Estimated by a model fitted to DFT

ML-predicted r²SCAN+rVV10 predicts that F-43m ZnTe(110) on R-3m CuInO2(01-12) has a work of separation of 0.83 J/m².

ML-predicted r²SCAN+rVV10 predicts that a Zn(0001) coating on Hf-terminated HfB<sub>2</sub>(0001) (remark: this method has passed no lab check, and failed one on pairs that react) has a work of separation of 3.13 J/m².

ML-predicted r²SCAN+rVV10 predicts that P21/m ZrTe3(001) on Cmcm CaAg(001) has a work of separation of 1.32 J/m².

ML-predicted r²SCAN+rVV10 gives Fd-3m PrPt2(100) on P-62m Pd2Ge(10-10) a work of separation of 3.16 J/m².

ML-predicted r²SCAN+rVV10 predicts that a Ru(0001) coating on CoSi<sub>2</sub>(111) (remark: this method has passed no lab check, and failed one on pairs that react) has a work of separation of 4.6 J/m².

ML-predicted r²SCAN+rVV10 predicts that Fm-3m Pd(100) on P-6m2 NbN(10-10) has a work of separation of 2.64 J/m².

ML-predicted r²SCAN+rVV10 predicts that Pm-3m LiTl(100) on P63mc AlN(10-10) (remark: this method failed a lab check: work of separation) has a work of separation of 1.6 J/m².

ML-predicted r²SCAN+rVV10 predicts that Ir<sub>2</sub>P(110) covered by TiSi<sub>2</sub>(010) (Cmcm) has a work of separation of 3.85 J/m².

ML-predicted r²SCAN+rVV10 gives R-3m PtTe(0001) on P4/nmm CaHI(001) (remark: this method failed a lab check: work of separation) a work of separation of 0.24 J/m².

ML-predicted r²SCAN+rVV10 gives CoPt(101) covered by YCu<sub>5</sub>(11-21) a work of separation of 3.62 J/m².

ML-predicted r²SCAN+rVV10 gives a Ni(001) coating on Ta-terminated tungsten carbide-type TaN(0001) (remark: this method has passed no lab check, and failed one on pairs that react) a work of separation of 6.16 J/m².

ML-predicted r²SCAN+rVV10 predicts that AlInP<sub>2</sub>(001) [zincblende (100)] covered by CaSe(100) has a work of separation of 0.86 J/m².

ML-predicted r²SCAN+rVV10 predicts that rhombohedral Al<sub>2</sub>O<sub>3</sub>(01-12) covered by ThIr<sub>5</sub>(0001) (remark: this method failed a lab check: work of separation) has a work of separation of 2.05 J/m².

ML-predicted r²SCAN+rVV10 predicts that Ti<sub>2</sub>O(0001) covered by Sc<sub>5</sub>Si<sub>3</sub>(0001) has a work of separation of 3.7 J/m².

ML-predicted r²SCAN+rVV10 predicts that a Sr(111) coating on MgWO<sub>4</sub>(010) (remark: this method failed a lab check: a work of adhesion's change between two substrates) has a work of separation of 1.16 J/m².

ML-predicted r²SCAN+rVV10 predicts that P63/mmc Pm(0001) on P21/m HfTe3(001) has a work of separation of 2.16 J/m².

ML-predicted r²SCAN+rVV10 predicts that MoP(10-11) covered by Li(110) has a work of separation of 2.26 J/m².

ML-predicted r²SCAN+rVV10 predicts that P-3m1 CaZn2As2(10-11) on R-3 CaSnO3(01-12) has a work of separation of 0.95 J/m².

ML-predicted r²SCAN+rVV10 predicts that Ti<sub>3</sub>Al(0001) covered by tetragonal MoO<sub>2</sub>(001) has a work of separation of 3.94 J/m².

ML-predicted r²SCAN+rVV10 gives a Hf(0001) coating on β-gallia-type Ga<sub>2</sub>O<sub>3</sub>(100) (remark: this method failed a lab check: a work of adhesion's change between two substrates) a work of separation of 2.16 J/m².

ML-predicted r²SCAN+rVV10 predicts that Te(10-10) covered by V<sub>2</sub>GaC(0001) (remark: this method failed a lab check: work of separation) has a work of separation of 3.36 J/m².

ML-predicted r²SCAN+rVV10 gives NdSe(100) covered by Ni<sub>3</sub>P(100) a work of separation of 2.4 J/m².

ML-predicted r²SCAN+rVV10 predicts that In(001) covered by MgAg(100) has a work of separation of 1.85 J/m².

ML-predicted r²SCAN+rVV10 gives P63/mmc Zr3Al3C5(0001) on P63/mmc Ti2AlN(10-10) a work of separation of 1.84 J/m².